Neural-network predictions (not first-principles results):

Compound; Space group; System; Method; Remark; Result
amorphous Fe81Si19 oxide; -; -; ML-r²SCAN with HSE06's shift; "a learned potential made the glass; this method failed a lab check"; predicted optical gap E_opt from Tauc extrapolation 4.02 eV
Cu2Ra3Te6; R-3c, No. 167; -; ML-hybrid DFT (HSE06); -; predicted band gap 0.23 eV
R32 Ni3Se2(10-11) on R-3c Al2O3(0001); -; -; ML-r²SCAN+rVV10 with HSE06 band edges; this method failed a lab check; Schottky barrier height for electrons 5.26 eV
MgMnTe2; R-3m, No. 166; Mg-on-Mn antisite; ML-DD-RSH-CAM; further charges may be stable; transition level ε(+1/0) measured from the VBM 0.01 eV
Bi4Li4P3Sb2Y6; Amm2, No. 38; -; ML-DFT (r2SCAN); -; rigidity modulus 40.2 GPa
amorphous Si98Al2 oxynitride with 6% N; -; -; ML-hybrid DFT (HSE06); a learned potential made the glass; predicted band gap (tail states included) 5.51 eV
monolayer PdS2 on WSi2(110); -; -; ML-r²SCAN+rVV10; -; unrelaxed work of separation W_sep 1.85 J/m^2
AgMg(110)/Sr-terminated strontium hafnate (010) interface; -; -; ML-r²SCAN+rVV10; this method failed a lab check; work of separation 0.85 J/m^2
CdSc2Se4; Pnma, No. 62; -; ML-DFT (r2SCAN); -; electron effective mass 0.88 m_0
1L platinum ditelluride in contact with palladium(111); -; -; ML-r²SCAN+rVV10; -; unrelaxed work of separation W_sep 1.93 J/m^2
film of monoclinic Rb2PaF7(001) on monoclinic hafnium oxide (10-1), lattice match 2; -; -; ML-r²SCAN+rVV10; this method failed a lab check; work of separation 1.21 J/m^2
silver tantalate/Ba0.5Sr0.5Hf0.25Ti0.75O3 heterojunction (substrate: CaSnO3(001)); -; -; an ML model of a dielectric-dependent hybrid + spin-orbit coupling; this method failed a lab check; valence band offset E_v(AgTaO3) − E_v(Ba0.5Sr0.5Hf0.25Ti0.75O3) 0.55 eV
BiIr5Sc12; Immm, No. 71; -; ML-DFT (r2SCAN); -; predicted band gap 0.00 eV
Ge3Ni; Pm-3m, No. 221; neutral vacant Ni site, nickel chemical potential at its upper limit; ML-DFT (r2SCAN); -; E_f 1.02 eV
La2Pb7Tl7; Pnnm, No. 58; -; ML-DFT (r2SCAN); -; predicted band gap 0.00 eV
Fm-3m Na2S(110) on I-42d CuGaTe2(110), fit 2; -; -; ML-r²SCAN+rVV10 with HSE06 band edges; -; valence band offset E_v(Na2S) − E_v(CuGaTe2) -2.26 eV
Ba3IrMgO6; R-3c, No. 167; -; ML-DFT (r2SCAN); without LO-TO splitting; ω_max(Γ) 611 cm⁻¹
CaGa2Si12Zn12; I4/mmm, No. 139; -; ML-DFT-LDA; -; rigidity modulus 40.7 GPa
Ni3O16Te3Ti2; Cm, No. 8; -; ML-r²SCAN+U; -; predicted band gap 1.54 eV
ruthenium aluminide (110)/lithium oxide (110) interface; -; -; ML-r²SCAN+rVV10; this method failed a lab check; work of separation 1.34 J/m^2
Ba3O7Ti2; Fmm2, No. 42; S incorporated on the O sublattice, in the growth environment that most promotes this defect; ML-r²SCAN with HSE06 band edges; further charges may be stable; formation energy with the Fermi level at midgap 1.57 eV
Ni6PaS2; I4mm; -; ML-DFT (r2SCAN); -; plasma energy ħω_p 2.14 eV
Ir2TaTe2; Pbam, No. 55; -; ML-DFT (r2SCAN); -; room-temperature resistivity 78 uOhm cm
Sc2InPt4Ga; P4/mmm; -; ML-DFT (r2SCAN); -; bulk modulus K 165 GPa